Machine-learning estimates, not calculations

Task: estimate the surrogate r2SCAN+rVV10 result for P-3m1 PtSe2(0001) on Fm-3m Cs2TeBr6(111) (remark: this method failed a lab check: work of separation).
Answer: work per unit area to separate the interface into two free surfaces 0.28 J/m²